Machine-learning estimates, not calculations

crystal	system	theory	remark	(3+/1+) transition level above the valence band [eV]
baddeleyite (ZrO2)	Ca substitutional on Zr paired with vanadium in an interstitial position	ML-estimated HSE06	shallow levels aren't counted	0.61